Ba3W2O9(01-12) (R-3c) covered by SrMg(110) (Pm-3m); ML-r2SCAN+rVV10 with HSE06 band edges (remark: this method failed a lab check); n-type Schottky barrier height: 0.41 eV
Fm-3m Al(100) on Cmcm Ta3N5(001); ML-r2SCAN+rVV10 with HSE06 band edges (remark: this method failed a lab check); n-type Schottky barrier height: 0.12 eV